# A fitted model's guesses for possibly hypothetical materials

Q: What does ML-r2SCAN+rVV10 give for bilayer ZrMnTe (remark: this method failed a lab check)?
A: The energy per unit area required to separate the layers is 0.42 J/m^2.